Surrogate-model predictions

P63/mmc Hf(10-10) on P4/mmm TlAlF4(001) was studied in ML-estimated r²SCAN+rVV10 (remark: this method failed a lab check: work of separation), where its ideal work of separation (W_sep) equals 1.1 J m-2.
Within ML-estimated r²SCAN+rVV10, SrTiO3(110) [Pm-3m] covered by Zr(0001) [P63/mmc] (remark: this method failed a lab check: work of separation) is found to have an ideal work of separation (W_sep) of 2.6 J m-2.
LaOS(110) [Cmce] covered by Nb2C(201) [Pnma] was studied in ML-estimated r²SCAN+rVV10 (remark: this method failed a lab check: work of separation), where its ideal work of separation (W_sep) equals 2.9 J m-2.
Ho(0001) [P63/mmc] covered by TiIr3(110) [Pm-3m] was studied in ML-estimated r²SCAN+rVV10, where its ideal work of separation (W_sep) equals 4.8 J m-2.
Within ML-estimated r²SCAN+rVV10, CoSb3(110) [Im-3] covered by Ta(110) [Im-3m] (remark: this method failed a lab check: work of separation) is found to have an ideal work of separation (W_sep) of 3.1 J m-2.
Within ML-estimated r²SCAN+rVV10, InGaSb2(112) [P-4m2] [zincblende (110)] covered by Ta3B2(100) [P4/mbm] (remark: this method failed a lab check: work of separation) is found to have an ideal work of separation (W_sep) of 2 J m-2.
TbZn(100) [Pm-3m] covered by Mo2C(111) [Pbcn] was studied in ML-estimated r²SCAN+rVV10, where its ideal work of separation (W_sep) equals 3.8 J m-2.
InN(11-20) [P63mc] covered by RuP2(101) [Pnnm] was studied in ML-estimated r²SCAN+rVV10, where its ideal work of separation (W_sep) equals 2.7 J m-2.
Li(110) on MoO2(010) (tugarinovite structure) was studied in ML-estimated r²SCAN+rVV10 (remark: this method has passed no lab check, and failed one on pairs that react), where its separation work equals 2.6 J m-2.
NaLuS2(10-14) [R-3m] covered by KZnF3(110) [Pm-3m] was studied in ML-estimated r²SCAN+rVV10, where its ideal work of separation (W_sep) equals 0.7 J m-2.
Within ML-estimated r²SCAN+rVV10, Pnnm CuSe2(101) on P4/nmm BiOCl(001) (remark: this method failed a lab check: work of separation) is found to have an ideal work of separation (W_sep) of 0.2 J m-2.
CuAlS2(101) [I-42d] covered by Li(111) [Im-3m] was studied in ML-estimated r²SCAN+rVV10 (remark: this method failed a lab check: work of separation), where its ideal work of separation (W_sep) equals 1.5 J m-2.
Within ML-estimated r²SCAN+rVV10, Ag(110) [Fm-3m] covered by In(001) [I4/mmm] is found to have an ideal work of separation (W_sep) of 1.7 J m-2.
Within ML-estimated r²SCAN+rVV10, Ir(100) [Fm-3m] covered by TiSi2(111) [Fddd] is found to have an ideal work of separation (W_sep) of 5.1 J m-2.
YB4(100) [P4/mbm] covered by TaAs(103) [I41md] was studied in ML-estimated r²SCAN+rVV10, where its ideal work of separation (W_sep) equals 2 J m-2.
Within ML-estimated r²SCAN+rVV10, AlP(110) [F-43m] covered by Co(10-10) [P63/mmc] (remark: this method failed a lab check: work of separation) is found to have an ideal work of separation (W_sep) of 2.3 J m-2.